Machine-learning estimates, not calculations

- Pnma LaScO3(001) on Fddd Ag2SeO4(011): estimated r2SCAN+rVV10 separation work 1.52 J/m2
- orthorhombic hafnium monosilicide (001) on cubic YZn(111): estimated r2SCAN+rVV10 separation work 2.59 J/m2
- L12 trinickel silicide (111) on cubic FeNi₃(100): estimated r2SCAN+rVV10 separation work 4.58 J/m2
- Fm-3m ZrC(100) on Im-3m Ta(111): estimated r2SCAN+rVV10 separation work 3.52 J/m2
- CsCl-type PrCd(111) on tetragonal zirconium dihydride (101): estimated r2SCAN+rVV10 separation work 1.49 J/m2
- orthorhombic zirconium monosilicide (001) on hexagonal InGaO₃(0001): estimated r2SCAN+rVV10 (remark: this method failed a lab check: work of separation) separation work 1.78 J/m2
- perovskite potassium magnesium hydride (110) on tetragonal zinc germanium arsenide (110): estimated r2SCAN+rVV10 separation work 1.08 J/m2
- rhombohedral bismuth(01-12) on cubic titanium nitride (100): estimated r2SCAN+rVV10 separation work 0.83 J/m2
- cobalt(0001)/Sr-terminated cubic perovskite-type strontium molybdate(IV) (001) interface: estimated r2SCAN+rVV10 (remark: this method has passed no lab check, and failed one on pairs that react) ideal work of separation (W_sep) 1.45 J/m2
- C15 HfMo₂(100) on cubic ZrRh₃(100): estimated r2SCAN+rVV10 separation work 5.56 J/m2
- hexagonal PtSb(10-11) on α-Ti₂Se(010): estimated r2SCAN+rVV10 separation work 2.88 J/m2
- rhombohedral PdCoO₂(01-15) on tetragonal indium bismuthide (001): estimated r2SCAN+rVV10 separation work 1.7 J/m2
- bcc vanadium(100) on orthorhombic indium phosphate (011): estimated r2SCAN+rVV10 (remark: this method failed a lab check: work of separation) separation work 2.72 J/m2
- rhombohedral copper gallium oxide (01-12) on orthorhombic lead zirconate (001): estimated r2SCAN+rVV10 separation work 1.65 J/m2
- Cmcm HfGe2(001) on Pm-3m PdCu3(110): estimated r2SCAN+rVV10 separation work 2.93 J/m2
- orthorhombic hafnium disilicide (010) on cubic cesium fluoride (100): estimated r2SCAN+rVV10 (remark: this method failed a lab check: work of separation) separation work 0.66 J/m2
- CsCl-type TbZn(100) on hexagonal NbAu₂(11-20): estimated r2SCAN+rVV10 separation work 3.54 J/m2
- cubic ZrMo₂(100) on cubic cadmium selenide (100): estimated r2SCAN+rVV10 (remark: this method failed a lab check: work of separation) separation work 2.52 J/m2
- barium(110)/matlockite-type bismuth oxychloride (001) interface: estimated r2SCAN+rVV10 (remark: this method failed a lab check: a work of adhesion's change between two substrates) ideal work of separation (W_sep) 0.94 J/m2
- trigonal Ti₃O(10-10) on tetragonal CoPt(101): estimated r2SCAN+rVV10 separation work 4.2 J/m2
- fcc lead(111) on α2-Ti₃Al(10-10): estimated r2SCAN+rVV10 separation work 2.3 J/m2
- trigonal tantalum hemicarbide (10-10) on monoclinic scandium tantalate (110): estimated r2SCAN+rVV10 (remark: this method failed a lab check: work of separation) separation work 3.02 J/m2
- orthorhombic Sr₃P₄(100) on rhombohedral RbHoO₂(0001): estimated r2SCAN+rVV10 separation work 0.29 J/m2
- Im-3m Ta(100) on Im-3m Fe(110): estimated r2SCAN+rVV10 separation work 4.5 J/m2